Estimates from a network trained on simulations for possibly hypothetical materials (not calculations)

Formula; Space group; Functional; Plasma frequency [eV]
Al1 Ge3 Ni12; Amm2; ML-r2SCAN meta-GGA; 2.37
Mg20In8C3Se3; P4/mmm; ML-r2SCAN+rVV10; 3.44
Pt3 Te2; P3̄m1; ML-r2SCAN meta-GGA; 5.07
Fe1 Ir2 Ni2; R3̄m; ML-r2SCAN meta-GGA; 5.25